Estimates from a network trained on simulations for known or invented materials (not calculations).

Compound, Space group, Functional, Refractive index in the long-wavelength limit
C₆H₆CuN₅, Pmmn, ML-r2SCAN shifted to the HSE06 gap, 1.69